Compound  Space group  Functional  Resistivity ρ at 300 K [uOhm cm]
V12RhAl3  P6/mmm  ML-PBEsol + SOC  134